Output of a DFT surrogate for materials that may not exist:

formula  method  remark  formation energy per atom [eV per atom]
Ge9Sb33B58 glass (at.%)  ML-r2SCAN+rVV10  a learned potential made the glass  0.21
Sn0.64B0.36O1.21N0.4 glass  ML-r2SCAN+rVV10  a learned potential made the glass  -1.50
ZrO2–La2O3–HfO2–MgO glass (41.6 mol% ZrO2, 15.6 mol% La2O3, 26.6 mol% HfO2, 16.2 mol% MgO)  ML-r2SCAN+rVV10  a learned potential made the glass  -3.64
glassy Co52Al29Ni19 (at.%)  ML-DFT-r2SCAN  a learned potential made the glass  -0.16
amorphous Ge59Mn28Si8Al5 oxynitride with 70% N  ML-r2SCAN+rVV10  a learned potential made the glass  -0.93
SiO2–SrO–Al2O3 glass (51.4 mol% SiO2, 39.3 mol% SrO, 9.3 mol% Al2O3)  ML-r2SCAN+rVV10  a learned potential made the glass  -3.20
glassy Pt90Pd10  ML-DFT-r2SCAN  a learned potential made the glass  -0.01
amorphous Si43Zr43Te14 oxide  ML-r2SCAN+rVV10  a learned potential made the glass  -2.96